Surrogate-model predictions

HfZrO4 (Pc), F_O-Si_Hf pair, an ordered alloy
functional: ML-predicted HSE06
charge-neutral pair binding energy: 0.8 eV

InGaZnO4 (P2/m), As on In's site next to Ge on Zn's site, an ordered alloy
functional: ML-estimated HSE06
binding energy in the neutral charge state: 0.12 eV

rhombohedral LiTaO3, Au in interstitial configuration in the -1 charge state
functional: ML-estimated r2SCAN
diffusion barrier: 1.17 eV

α-Al2O3, -4 state of vacancy-mediated Cd_Al (V_Al partner)
functional: estimated r2SCAN
hopping barrier for long-range diffusion: 2.47 eV